Estimates for ideal, clean interfaces

trigonal Ta$_2$C (01$\bar{1}$1) on rhombohedral PdCoO$_2$ (0001) by ML-estimated r²SCAN+rVV10 => ideal work of separation 5.05 J/m^2